Approximate values: calculated results with some random noise added.

The predicted charge-state transition level (-1/0) referenced to the VBM for the (C_N–O_i) defect complex in β-Si3N4, using approximate r2SCAN, is 0.8 eV.
For a system consisting of C on N's site next to Li on Ga's site in wurtzite GaN (P63mc) (remark: C_N–Li_Ga can rearrange into a lower defect), the approximate r2SCAN pairing energy (isolated defects minus complex) for (C_N-Li_Ga)⁻² formed from C_N⁻¹ + Li_Ga⁻¹ is about 0.1 eV.
Within approximate PBE0, the pairing energy (isolated defects minus complex) for (Al_Zn-Si_Zn)⁺³ formed from Al_Zn⁺¹ + Si_Zn⁺² for Al on Zn's site next to Si on Zn's site in wurtzite ZnO (P63mc) comes to -1.3 eV.
If approximate r2SCAN is used for C substituting for As at the In0.25Ga0.75As/GaAs(001) heterointerface (impurity sheet density 0.78×10¹⁴ cm⁻²), the resulting interface segregation energy with respect to a bulk-like site in GaAs is -0.07 eV.
For P in place of Ge or Si at the interface of Ge on Si0.25Ge0.75(001) (1.59×10¹⁴ per cm²) (remark: the alloy is an ordered stand-in), the interface segregation energy with respect to a bulk-like site in Si0.25Ge0.75 expected from approximate HSE06 is 0.02 eV.
The pairing energy (isolated defects minus complex) for neutral pair from neutral constituents obtained with approximate HSE06 for the (La_Al–Si_Al) defect complex in α-Al2O3 (No. 167) is -0.2 eV.
